Sc8P3ON4 (R-3m) by ML-r2SCAN => shear elastic modulus 112 GPa
AuAl$_2$(111)/PtTe$_2$ monolayer contact by ML-r2SCAN+rVV10 with HSE06 band edges (remark: this method failed a lab check) => Φ$_{Bn}$ 0.79 eV